Crystal	Symmetry	System	Method	Remark	Result
Ru3Ta5	I4/mmm, tetragonal	tantalum–ruthenium anti-site defect pair, charge: 0	ML-DFT-r2SCAN	-	antisite pair formation energy (nearby sites) 0.55 eV
Nb2Pd3Ga4	P21/c	-	ML-DFT-r2SCAN	-	estimated bandgap 0.00 eV
YMgCu3SiSe6	P1, triclinic	-	ML-DFT-r2SCAN	-	compression modulus 58 GPa
junction between NaNbO3 and SrHfxSn1−xO3 (x = 0.5), (001) orientation, at the in-plane lattice constant of PbHfO3	-	-	an ML model of a dielectric-dependent hybrid + spin-orbit coupling	this method failed a lab check	valence band offset of NaNbO3 with respect to SrHf0.5Sn0.5O3 0.93 eV
ScNbB4	P6/mmm, hexagonal	(0001) face	ML-DFT-r2SCAN	-	workfunction 3.33 eV
CrMo7	Immm, orthorhombic	(0 0 1) face	ML-BEEF-vdW, on RPBE's structures	-	OH adsorption energy (BEEF-vdW) -1.23 eV
SrPd gate electrode on a-Al2O3	-	-	ML-DFT-r2SCAN	a learned potential made the glass; this method failed a lab check	effective work function 3.30 eV
F-43m AlAs(100) on P4/nmm BiOF(001)	-	-	ML-r2SCAN+rVV10	this method failed a lab check	ideal work of separation (W_sep) 1.00 J/m²
amorphous SiO2/HfO2 gate stack with 50% Ca–50% In oxide dipole layer	-	-	ML-DFT-r2SCAN	a learned potential made the glass; this method failed a lab check; the HfO2 is largely crystalline	threshold voltage shift -0.582 V
ZnB2ZrN4	I-42m, tetragonal	for T = 300 K	ML-DFT-r2SCAN	-	isotopically pure κph 18.2 W m⁻¹ K⁻¹
a-In2O3–Al2O3–ZrO2 (56.4 mol% In2O3, 25.5 mol% Al2O3, 18.2 mol% ZrO2)	-	-	ML-r2SCAN+rVV10	a learned potential made the glass	density 5.82 g/cm3
a-Si0.61B0.22Al0.17O0.56N0.83	-	-	ML-r2SCAN+rVV10	a learned potential made the glass	density 2.71 g/cm3